BaRh2S4 [Fd-3m] by ML-r²SCAN (remark: without LO-TO splitting) -> highest phonon wavenumber at q = 0 (without LO–TO splitting) 372 cm^-1
ML ZrS3 supported on VN(100) by ML-r2SCAN+rVV10 with HSE06 band edges (remark: this method failed a lab check) -> barrier height ΦBn 0.03 eV